Values estimated by a neural network for real and hypothetical materials

amorphous Ge46Nb20Te26Se8 by ML-r2SCAN+rVV10 (remark: a learned potential made the glass) -> formation energy relative to the pure elements -0.1 eV atom⁻¹
GaMgGeN$_3$ in #4 by ML-r2SCAN -> electron band mass 0.24 m0
AgIn$_2$PtBa$_2$Se$_2$ in #156 by ML-r2SCAN+rVV10 -> compression modulus 50 GPa
Y4Si2Mo5Pt6W in Pmm2 by ML-r2SCAN -> plasma frequency 2.4 eV